Machine-learning estimates

Q: What does ML-r²SCAN+rVV10 give for Si–C–O–H glass (10 at.% Si, 37 at.% C, 6 at.% O and 47 at.% H, ρ = 2.240 g/cm³) (remark: a learned potential made the glass)?
A: The E-modulus is 142 GPa.

Task: estimate the ML-r²SCAN+rVV10 result for BaLa2CoO5 (space group I4/mcm) (300 K).
Answer: lattice contribution to thermal conductivity in the isotopically pure limit 2.5 W m-1 K-1

Q: What does ML-HSE06 hybrid DFT give for Cs5Li3Bi6TiF30 (space group Cm)?
A: The predicted bandgap is 5.5 eV.

Task: estimate the ML-r²SCAN+rVV10 with HSE06 band edges result for the orthorhombic NiSi(001)/orthorhombic BeSiN2(100) interface (remark: this method failed a lab check).
Answer: n-type Schottky barrier height 3.5 eV

Q: What does ML-r2SCAN meta-GGA give for Nb2Pd4RuPt7 (space group R3m)?
A: The intrinsic resistivity at 300 K is 33 μΩ cm.

Q: What does ML-r²SCAN+rVV10 with HSE06 band edges give for a rhombohedral NaRhO2(0001)/tetragonal CuGaS2(101) heterostructure?
A: The barrier height for holes going from the film to the substrate is 0.7 eV.

Task: estimate the ML-r2SCAN meta-GGA result for (Al,In)Ox-inserted amorphous SiO2/HfO2 (inserted cations: 50% Al, 50% In) (remark: a learned potential made the glass; this method failed a lab check; the HfO2 is largely crystalline).
Answer: Vth change -0.01 V

Q: What does ML-r2SCAN meta-GGA give for the (011) surface of Sc2Pd8P (space group Immm)?
A: The surface energy is 1.5 J m-2.

Task: estimate the ML-r2SCAN meta-GGA result for the Cr2RhB2(110) surface (space group Fm-3m).
Answer: vacuum work function 4.4 eV

Task: estimate the ML-r²SCAN+rVV10 result for the BaRuSnP(111) surface (space group P4/nmm).
Answer: vacuum work function 3.4 eV

Task: estimate the ML-r²SCAN+rVV10 with HSE06 band edges result for a film of CuZn(110) on rutile-structured TiO2(100).
Answer: n-type Schottky barrier height 0.3 eV

Task: estimate the ML-r²SCAN+rVV10 with HSE06 band edges result for the cubic Mo3Si(100)/cubic CdS(110) interface (remark: this method failed a lab check).
Answer: n-type Schottky barrier height 0.1 eV

Task: estimate the ML-r²SCAN with HSE06 band edges result for a W2B/CdTe(001) Schottky junction (remark: this method failed a lab check).
Answer: n-type Schottky barrier height 0.4 eV

Q: What does ML-r²SCAN with HSE06 band edges give for silicon on the phosphorus site in GaP (space group P63mc) (remark: further charges may be stable)?
A: The charge-state transition level (1−/0) referenced to the VBM is 0.1 eV.

Q: What does ML-r²SCAN+rVV10 give for ordered Ba3SnTe2.5S2.5 (space group Pbam)?
A: The G is 21 GPa.

Q: What does ML-HSE06 hybrid DFT give for the (0001) surface of HfPtTeO6 (space group P312) (from the bulk band edges)?
A: The ionization potential (IP) is 6.9 eV.

Task: estimate the ML-RPBE result for the CsI5(100) surface (space group Cmcm).
Answer: RPBE ΔE_ads(*N) 2.4 eV

Task: estimate the ML-HSE06 hybrid DFT result for PtSnS3 (space group C2/m).
Answer: clamped-ion dielectric permittivity ε(∞) 7.1

Task: estimate the ML-r²SCAN+rVV10 result for amorphous Al10Sb5Se85 (remark: a learned potential made the glass).
Answer: ΔE_form -0.1 eV per atom

Q: What does ML-r2SCAN meta-GGA give for SrY2Zn3 (space group P4/mmm)?
A: The plasma frequency ωp is 3.8 eV.

Task: estimate the ML-r²SCAN+rVV10 result for YZrCl (space group C2/m).
Answer: predicted bandgap 0.0 eV

Task: estimate the ML-r²SCAN+U result for CuMnVF6 (space group P2) (remark: without LO-TO splitting).
Answer: ω_max(Γ) 504 cm-1

Task: estimate the ML-r2SCAN meta-GGA result for the Pt4S(110) surface (space group P-4m2).
Answer: surface energy 1.1 J m-2

Task: estimate the ML-r²SCAN+U result for Sr2CrNbO6 (space group I4/m) (remark: without LO-TO splitting).
Answer: ω_max(Γ) 835 cm-1

Task: estimate the ML-r²SCAN with HSE06 band edges result for a ZrPt3/Ga2AsP(110) Schottky junction (remark: this method failed a lab check).
Answer: n-type Schottky barrier height 1.0 eV

Task: estimate the ML-DFT (PBEsol) result for the (01-12) surface of Fe3CoSi4 (space group P3).
Answer: surface energy 2.6 J m-2

Q: What does ML-r2SCAN meta-GGA give for Cu2MgGeO4 (space group P2/m)?
A: The me* is 0.6 m_0.

Task: estimate the ML-r²SCAN+U result for MgSrF6 (space group R-3) (remark: without LO-TO splitting).
Answer: ω_max(Γ) 545 cm-1

Task: estimate the ML-r2SCAN meta-GGA result for InPaO4 (space group P2/c).
Answer: mean linear CTE at 300 K 6 10⁻⁶/K

Q: What does an ML model of a dielectric-dependent hybrid + spin-orbit coupling give for the β-Al0.5In0.25Ga1.25O3/β-Al0.75In0.25GaO3 interface grown on β-Ga2O3(010) (remark: this method failed a lab check)?
A: The barrier height for electrons going from the first layer to the second layer is 0.3 eV.

Task: estimate the ML-r2SCAN meta-GGA result for Ta4RuN2 (space group I422).
Answer: heat of formation -0.9 eV per atom

Q: What does ML-r²SCAN+rVV10 give for LiGaTe2 (space group I-42d) (temperature: 300)?
A: The r2SCAN-BTE orientationally averaged lattice thermal conductivity at 300 K in the isotopically pure limit is 6 W m-1 K-1.